{"compound": "Rb2USb2Se2S4", "space_group": "C2/m", "method": "ML-hybrid DFT (HSE06)", "predicted VBM–CBM gap [eV]": 2.14}
{"compound": "LuYSi2O7", "space_group": "C2", "method": "ML-hybrid DFT (HSE06)", "predicted VBM–CBM gap [eV]": 6.57}